Rough figures, taken from calculations and perturbed at random

CuAu-type InGaAs₂, nearest-neighbor Sn(In)–V(In) pair, ordered alloy structure by approximate HSE (remark: Sn_In–v_In can rearrange into a lower defect; v_In can rearrange into a lower defect) => binding energy (positive if they attract) (Sn_In(+1) + v_In(-2) + e⁻ → Sn_In–v_In(-2)) 0.61 eV
zinc-blende GaAs, nearest-neighbor N(As)–V(As) pair by approximate HSE (remark: N_As–v_As(-3) can rearrange into a lower defect; N_As–v_As can rearrange into a lower defect; at or just beyond a band edge in HSE06) => transition level above valence band (-1/-3) 1.08 eV
InGaZnO₄ (P2/m, No. 10), nearest-neighbor N(O)–V(In) pair, ordered alloy structure by approximate HSE (remark: the host may rearrange around v_In(0)) => binding energy (positive if they attract) (N_O(+1) + v_In(0) → N_O–v_In(+1)) 5.04 eV
Si2N2O (Cmc21), B migration by the interstitial mechanism, orthorhombic, charge +3 by approximate r²SCAN => migration barrier (along [0 0 1]) 1.32 eV
cubic diamond (C), nearest-neighbor V(C)–V(C) pair by approximate HSE => transition level above valence band (0/-1) 2.24 eV
wurtzite GaN (P63mc), Ca on Ga's site next to Cd on Ga's site by approximate HSE => transition level below conduction band (+1/0) 2.94 eV
ZrSiO4 (I41/amd), In migration by the interstitial mechanism, zircon-type, charge +3 by approximate r²SCAN => migration barrier (along [0 0 1]) 0.65 eV
m-ZrO₂, nearest-neighbor C(O)–La(Zr) pair by approximate HSE => binding energy (positive if they attract) (Fermi level at the conduction band's bottom) -0.92 eV